Inset: Na5Ti2Ge2PO13; ML-estimated static dielectric constant = 8.7.

One useful number: Ba2InNbY0.0029La0.0331O6.054 has an ML-estimated dielectric constant of 36.9.